ML-r²SCAN with HSE06 band edges predicts that the TaMoN/In₂AsP (110) metal-semiconductor junction (remark: this method failed a lab check) has an n-type SBH of -0.12 eV.

ML-r²SCAN with HSE06 band edges gives the LaIr₂/Ga₂AsSb (001) metal-semiconductor junction (remark: this method failed a lab check) an n-type SBH of -0.07 eV.